Surrogate-model predictions

[ML-r2SCAN] TiSi2 (space group Fddd), Ba migration by the vacancy mechanism, C54, on Ti's site, paired with a vacancy of Ti: migration barrier = 3.59 eV
[ML-estimated HSE06] rock-salt magnesium oxide, V_O-mediated Cl_O diffusion, 3+ charge state: migration barrier = 2.25 eV
[estimated HSE06] ordered zinc-blende In0.5Ga0.5As, B interstitial migration, 1- charge state: migration barrier = 1.05 eV
[ML-HSE06] bulk 2H-tungsten diselenide, Si interstitial migration, 2+ charge state: migration barrier = 1.33 eV
[ML-HSE06] 3C-silicon carbide, Cr interstitial migration, 3+ charge state: migration barrier = 3.27 eV
[ML-r2SCAN] HfO2 (space group Pca21), N migration by the interstitial mechanism, polar orthorhombic, charge -3: migration barrier = 1.29 eV
[surrogate HSE06] zinc-blende boron arsenide, V_B-mediated Ba_B diffusion, 2+ charge state: migration barrier = 3.93 eV
[surrogate r2SCAN] Cu2O (space group Pn-3m), Ca migration by the interstitial mechanism, cuprite, charge +2: migration barrier = 0.35 eV
[estimated r2SCAN] zinc-blende ZnS, V_Zn-mediated Re_Zn diffusion, 2- charge state: migration barrier = 1.62 eV
[surrogate HSE06] wurtzite zinc oxide, V_O-mediated As_O diffusion, 1- charge state: migration barrier = 2.99 eV
[ML-r2SCAN] CdTe (space group F-43m), Cu migration by the interstitial mechanism, zinc-blende, charge +2: migration barrier = 0.45 eV
[ML-r2SCAN] rhombohedral lithium tantalate, Au interstitial migration, 3+ charge state: migration barrier = 2.14 eV
[ML-estimated HSE06] GeO2 (space group P3121), Mn migration by the interstitial mechanism, α-quartz, charge +1: migration barrier = 0.3 eV
[ML-r2SCAN] ZrO2 (space group P42/nmc), S migration by the vacancy mechanism, tetragonal, on O's site, paired with a vacancy of O, charge 0: migration barrier = 3.38 eV
[ML-HSE06] fluorite-type calcium fluoride, Zr interstitial migration, neutral charge state: migration barrier = 1.43 eV
[surrogate r2SCAN] corundum alumina, V_O-mediated Te_O diffusion, 2+ charge state: migration barrier = 3.4 eV